* Na4RbK3F8 (P-1): ML-r2SCAN shifted to the HSE06 gap estimated blueshift of the absorption onset from the bandgap 0.091 eV